Approximate values from a learned model for materials that may not exist.

Formula & Symmetry & Theory & Result \\
\hline
Y2GeSe & #12 & ML-r2SCAN, quasi-harmonic to first order & average linear CTE at 300 K (r2SCAN) 11.0 10⁻⁶/K \\
InTlY4Te5BrCl & #166 & ML-r2SCAN+rVV10 & bulk modulus B0 26.9 GPa \\